# Neural-network predictions for known or invented materials (not simulated directly)

At the ML-r2SCAN+rVV10 with HSE06 band edges level, R-3 CaSnO3(10-14) on R-3m NaErS2(10-14), fit 2 (remark: 4f levels left out) shows a hole barrier from CaSnO₃ into NaErS₂ of -2.03 eV.
According to ML-r2SCAN+rVV10 with HSE06 band edges, P4/nmm LaOF(001) on P-4m2 InGaP2(001) [zincblende (100)] has a hole barrier from LaOF into InGaP₂ of -2.57 eV.